Rough figures, taken from calculations and perturbed at random.

At the approximate r2SCAN level, the activation energy of diffusion for V_Ir-mediated Mn_Ir diffusion in Ir is 4.4 eV.
Here the activation energy of diffusion for Ta migration by the vacancy mechanism in Ag (Fm-3m, fcc, on Ag's site, paired with a vacancy of Ag) (remark: The lowest form has the vacancy as far from the guest as the definition allows, so they may repel, and be kept together only by the definition) is given by approximate r2SCAN as about 2.33 eV.
Here the activation energy of diffusion for V_Ta-mediated Ag_Ta diffusion in Ta (Im-3m, bcc) is given by approximate r2SCAN as about 4.19 eV.
At the approximate r2SCAN level, the activation energy of diffusion for vacancy-mediated vanadium diffusion on the Ru sublattice in Ru is about 4.89 eV.
The activation energy of diffusion for Zn migration by the vacancy mechanism in Co (P63/mmc, hcp, on Co's site, paired with a vacancy of Co), according to approximate r2SCAN, is about 3.06 eV.
With the approximate r2SCAN functional, the activation energy of diffusion for V_Ti-mediated Au_Ti diffusion in Ti (P63/mmc, hcp) works out to about 3.2 eV.
